Values estimated by a neural network for possibly hypothetical materials (not calculations):

We ran ML-r2SCAN meta-GGA on monoclinic ScAg3PtW (#5) and found that its Ranganathan–Ostoja-Starzewski anisotropy index is 1.01.
When Nb2Mn3Ir (C2/m) is calculated with ML-r2SCAN meta-GGA, the Ranganathan–Ostoja-Starzewski anisotropy index is 0.121.
We ran ML-r2SCAN meta-GGA on Mg2VB5 (R-3m) and found that its Ranganathan–Ostoja-Starzewski anisotropy index is 1.79.
When Sr17Zr6Sn2N22 (C2/c) is calculated with ML-r2SCAN meta-GGA, the Ranganathan–Ostoja-Starzewski anisotropy index is 0.218.
When orthorhombic cobalt tantalate (#60) is calculated with ML-r2SCAN+U, the Ranganathan–Ostoja-Starzewski anisotropy index is 0.208.
When hexagonal In10Si3Se3 (#189) is calculated with ML-r2SCAN meta-GGA, the Ranganathan–Ostoja-Starzewski anisotropy index is 0.45.
We ran ML-r2SCAN+rVV10 on rhombohedral Al7Te10 (#155) and found that its Ranganathan–Ostoja-Starzewski anisotropy index is 0.164.
We ran ML-r2SCAN meta-GGA on triclinic Sc4AuGa3 (#1) and found that its Ranganathan–Ostoja-Starzewski anisotropy index is 1.32.
We ran ML-r2SCAN meta-GGA on Ga5Cr (P3m1) and found that its Ranganathan–Ostoja-Starzewski anisotropy index is 0.32.
When tetragonal Ba7Y20InSn8Pt (#107) is calculated with ML-r2SCAN meta-GGA, the Ranganathan–Ostoja-Starzewski anisotropy index is 0.30.
When rhombohedral Ni2FeVO6 (#146) is calculated with ML-r2SCAN+U, the Ranganathan–Ostoja-Starzewski anisotropy index is 0.257.
We ran ML-r2SCAN meta-GGA on CrSb2 (P63/m) and found that its Ranganathan–Ostoja-Starzewski anisotropy index is 0.46.
We ran ML-r2SCAN meta-GGA on monoclinic Sr3AuCo (#11) and found that its Ranganathan–Ostoja-Starzewski anisotropy index is 0.87.
We ran ML-r2SCAN meta-GGA on rhombohedral In2BiMo6Pd8Se9 (#148) and found that its Ranganathan–Ostoja-Starzewski anisotropy index is 1.20.
We ran ML-r2SCAN meta-GGA on hexagonal Sr3AuAl3Mg2 (#189) and found that its Ranganathan–Ostoja-Starzewski anisotropy index is 1.32.
We ran ML-r2SCAN meta-GGA on monoclinic YHf3Ta10W2N18 (#12) and found that its Ranganathan–Ostoja-Starzewski anisotropy index is 0.248.
When rhombohedral LaY2InS6 (#146) is calculated with ML-r2SCAN+rVV10, the Ranganathan–Ostoja-Starzewski anisotropy index is 0.254.
When triclinic Al3Cu3BiAu (#1) is calculated with ML-r2SCAN meta-GGA, the Ranganathan–Ostoja-Starzewski anisotropy index is 1.13.
When orthorhombic LaMoN2 (#62) is calculated with ML-r2SCAN meta-GGA, the Ranganathan–Ostoja-Starzewski anisotropy index is 0.108.
We ran ML-r2SCAN meta-GGA on orthorhombic AgAu4Al (#65) and found that its Ranganathan–Ostoja-Starzewski anisotropy index is 3.5.
We ran ML-r2SCAN meta-GGA on hexagonal antimony arsenide (#194) and found that its Ranganathan–Ostoja-Starzewski anisotropy index is 2.73.
We ran ML-r2SCAN+rVV10 on orthorhombic YSc2Se4 (#29) and found that its Ranganathan–Ostoja-Starzewski anisotropy index is 0.249.
When ScZr2Ni (I4/mmm) is calculated with ML-r2SCAN meta-GGA, the Ranganathan–Ostoja-Starzewski anisotropy index is 0.270.
We ran ML-r2SCAN meta-GGA on PtCu2Si3 (P63/mmc) and found that its Ranganathan–Ostoja-Starzewski anisotropy index is 1.47.